Estimates, from a fitted model

Ag1 Ba3 Ca1 Mg6 Sb7 is characterized by a room-temperature ML-estimated Debye temperature of 240 K.
anti-bixbyite cadmium nitride exhibits an ML-estimated electron effective mass of 0.052 m₀.
Nominal ML-estimated lattice constant c of Hf1 Ru1 Si1 (P-62m): 3.653 Å
The ML-estimated elastic constant c11 of Ta0.28W0.72, for what it's worth, is 392 GPa.
Students should remember that Ba8 Br16 Na2 O13 has an ML-estimated formation enthalpy of -1.9 eV/atom.
The standard ML-estimated fusion temperature of Cl6 Gd1 Na3 is 899 K.
Here, Ce3 Fe1 In1 O7 (P63) has an ML-estimated c lattice parameter of 7.21 Å.
Lab notebook, p. 12: Au2 Ca1 Pd2, ML-estimated Debye temperature = 190 K